Machine-learning estimates, not calculations

rhombohedral lanthanum aluminate in R-3c, no. 167, N-on-O substitution adjacent to a W-on-La substitution / ML-HSE / binding energy (positive if they attract) (N_O(-1) + W_La(-1) → N_O–W_La(-2)): 0.49 eV
4H-silicon carbide, H interstitial defect adjacent to a Li interstitial defect / estimated HSE / binding energy (positive if they attract) (Fermi level at the valence band's top): 0.1 eV
monoclinic HfO2 in P21/c, interstitial N next to interstitial N / ML-HSE / binding energy (positive if they attract) (N_i(-3) + N_i(-3) → N_i–N_i(-6)): -1.05 eV
monoclinic ZrO2 in P21/c, Ge on Zr's site next to interstitial Co / estimated HSE / binding energy (positive if they attract) (Ge_Zr(0) + Co_i(+2) → Ge_Zr–Co_i(+2)): 0.61 eV
zinc blende SiGe, B-on-Ge substitution adjacent to an O-on-Ge substitution, an ordered alloy / surrogate HSE / binding energy (positive if they attract) (B_Ge(-1) + O_Ge(0) → B_Ge–O_Ge(-1)): 0.14 eV
zinc telluride, diffusion of interstitial vanadium, q=+1 / ML-predicted HSE / migration barrier: 0.88 eV
α-quartz silica in P3₂21, no. 154, Sr-on-Si substitution adjacent to a N interstitial defect / estimated HSE (remark: shallow levels aren't counted) / transition level above valence band (-1/-2): 5.5 eV
β-Ga2O3 in C2/m, C on O's site next to Mo on Ga's site / ML-estimated HSE (remark: shallow levels aren't counted) / transition level above valence band (+1/0): 2.9 eV
anatase titanium dioxide, Be-on-Ti substitution adjacent to a Fe interstitial defect / ML-HSE / binding energy (positive if they attract) (Be_Ti(-2) + Fe_i(+2) → Be_Ti–Fe_i(0)): 1.22 eV
C in Fd-3m, Pt on C's site next to interstitial Co / ML-HSE / binding energy (positive if they attract) (Fermi level at the conduction band's bottom): 2.5 eV
silicon, substitutional Li dopant adjacent to an O interstitial defect / estimated HSE (remark: shallow levels aren't counted) / transition level above valence band (0/-1): 0.53 eV
aluminum arsenide, Si–vacancy pair moving on the As sublattice, q=+2 / ML-r²SCAN / migration barrier: 2.26 eV
2H-tungsten diselenide in P6₃/mmc, no. 194, Ti-on-W substitution adjacent to a Fe interstitial defect / ML-HSE / binding energy (positive if they attract) (Ti_W(-1) + Fe_i(+2) → Ti_W–Fe_i(+1)): 1.23 eV
beta-silicon nitride in P6₃/m, no. 176, Ga-on-Si substitution adjacent to a missing N atom / estimated HSE (remark: shallow levels aren't counted) / transition level above valence band (+2/0): 0.97 eV
gallium nitride, Zn-on-Ga substitution adjacent to a Mn interstitial defect / estimated HSE / binding energy (positive if they attract) (between neutral defects): 2.99 eV
indium phosphide, Se-on-P substitution adjacent to a Cr interstitial defect / ML-estimated HSE / binding energy (positive if they attract) (between neutral defects): 0.11 eV
IGZO in P2/m, no. 10, S-on-O substitution adjacent to a Si-on-O substitution, an ordered alloy / estimated HSE (remark: shallow levels aren't counted) / transition level above valence band (-1/-2): 2.82 eV
aluminum nitride, Hf-on-Al substitution adjacent to a Mn-on-Al substitution / ML-predicted HSE / binding energy (positive if they attract) (Hf_Al(+1) + Mn_Al(+2) → Hf_Al–Mn_Al(+3)): -1.06 eV
alpha-alumina, Li-on-Al substitution adjacent to a Ti-on-Al substitution / estimated HSE / binding energy (positive if they attract) (Li_Al(-2) + Ti_Al(+1) → Li_Al–Ti_Al(-1)): 1.31 eV
gallium antimonide, Cd-on-Ga substitution adjacent to a Mo-on-Ga substitution / surrogate HSE (remark: shallow levels aren't counted) / transition level above valence band (0/-1): 0.56 eV
hafnium silicate in I4₁/amd, no. 141, diffusion of interstitial Ag, zircon-type, q=+2 / ML-estimated HSE / migration barrier: 0.26 eV
yttrium oxyfluoride in R-3m, no. 166, diffusion of interstitial Hf, rhombohedral, q=0 / ML-predicted r²SCAN / migration barrier: 1.56 eV
HZO in Pc, no. 7, N-on-O substitution adjacent to a Re-on-Zr substitution, an ordered alloy / ML-HSE (remark: shallow levels aren't counted) / transition level above valence band (+1/0): 3.33 eV
C-type scandium oxide, Be-on-Sc substitution adjacent to a Re-on-Sc substitution / surrogate HSE / binding energy (positive if they attract) (between neutral defects): 3.72 eV
germanium, Br–vacancy pair moving on the Ge sublattice, q=+2 / ML-predicted HSE / migration barrier: 1.65 eV
sinoite (disilicon dinitride oxide), As-on-O substitution adjacent to an Y-on-Si substitution / estimated HSE (remark: shallow levels aren't counted) / transition level above valence band (+1/0): 1.77 eV
molybdenite (molybdenum disulfide) in P6₃/mmc, no. 194, Ta-on-Mo substitution adjacent to a W-on-Mo substitution / estimated HSE / binding energy (positive if they attract) (Fermi level at the conduction band's bottom): -0.13 eV
MgO in Fm-3m, interstitial Co next to interstitial F / estimated HSE (remark: shallow levels aren't counted) / transition level below conduction band (+3/+2): 6.54 eV
boron nitride in F-43m, no. 216, diffusion of interstitial Cr, zinc-blende, q=+1 / surrogate r²SCAN / migration barrier: 1.77 eV
alpha-tin monoxide in P4/nmm, no. 129, Mg-on-Sn substitution adjacent to an Y-on-Sn substitution / ML-predicted HSE / binding energy (positive if they attract) (Fermi level at mid-gap): 0.27 eV
zirconium silicate in I4₁/amd, no. 141, S-on-O substitution adjacent to a Ta-on-Si substitution / ML-estimated HSE (remark: shallow levels aren't counted) / transition level below conduction band (+5/+3): 5.87 eV
C-type yttrium oxide, C-on-Y substitution adjacent to a F-on-O substitution / surrogate HSE (remark: shallow levels aren't counted) / transition level above valence band (-2/-3): 4.89 eV